Values estimated by a neural network for known or invented materials (not calculations).

With ML-DFT (r2SCAN), we obtain for 85SiO2–15CaO glass (mol%) (remark: a learned potential made the glass) an estimated gap with tail states of 4.5 eV.

With ML-hybrid DFT (HSE06), we obtain for amorphous Ge43Te21S36 (remark: a learned potential made the glass) an estimated gap without tail states of 1.8 eV.

Calculations on amorphous As32Si21S33Se14 with ML-r2SCAN+D3 (remark: a learned potential made the glass) yield an estimated gap without tail states of 2.1 eV.

With ML-DFT (r2SCAN), we obtain for amorphous Al55Si45 oxynitride with 40% N (remark: a learned potential made the glass) an estimated gap with tail states of 3.3 eV.